Estimates for ideal, clean interfaces

| formula | functional | work of separation [J/m²] |
|---|---|---|
| CuAu-type NbIr(101) on top of hexagonal Hf(10-11) | ML-r2SCAN+rVV10 | 4.4 |
| pyrochlore Gd2Ti2O7(110) on top of orthorhombic P2O5(100) | ML-r2SCAN+rVV10 | 0.61 |
| orthorhombic FeP2(101) on top of orthorhombic SrHfO3(010) | ML-r2SCAN+rVV10 | 1.76 |
| tetragonal Zr2Si(211) on top of cubic LaSn3(110) | ML-r2SCAN+rVV10 | 2.28 |
| tetragonal Sn(110) on top of monoclinic MoTe2(001) | ML-r2SCAN+rVV10 | 0.46 |
| cubic Cu3Au(100) on top of tetragonal TiAl3(112) | ML-r2SCAN+rVV10 | 3.67 |
| 3C-Ag(110) on top of rhombohedral Ni3Se2(10-11) | ML-r2SCAN+rVV10 | 1.38 |
| P63/mcm Hf5Al3N(0001) on Fm-3m Au(111) | ML-r2SCAN+rVV10 | 3.43 |
| trigonal La2O3(0001) on top of hexagonal BaAgP(0001) | ML-r2SCAN+rVV10 | 0.42 |
| rhombohedral NaNO3(0001) on top of monoclinic ZnSiO3(100) | ML-r2SCAN+rVV10 | 0.5 |
| monoclinic ZrSe3(001) on top of tetragonal CuGaS2(110) | ML-r2SCAN+rVV10 | 0.39 |
| P4/nmm ZrS(001) on P63/mcm Zr5Si3(10-10) | ML-r2SCAN+rVV10 | 2.24 |
| monoclinic Pt3Si(10-1) on top of orthorhombic Cr3C2(001) | ML-r2SCAN+rVV10 | 3.96 |
| tetragonal Bi2OS2(001) on top of orthorhombic PbO(100) | ML-r2SCAN+rVV10 | 0.34 |
| cubic ScAl3(110) on top of cubic SrHg(110) | ML-r2SCAN+rVV10 | 1.82 |
| cubic HfRu(111) on top of orthorhombic NiGe(101) | ML-r2SCAN+rVV10 | 4.1 |